Estimates, from a fitted model

For each compound: ML-estimated energy gap [eV]; ML-estimated high-frequency dielectric constant
Cs2SnP0.4Ge1.6Se6 1.82 5.8
AlSe 2.32 6.3
NaZn3.97Mg0.03P3 1.46 10
Ba3CuSb2O9 (Pm-3m) 2.51 4.2
LiErSe2 2.83 5.8
AgNaSe 1.17 6.6
SnSe6As2 1.36 10
SrNdMg2S5 2.92 5.5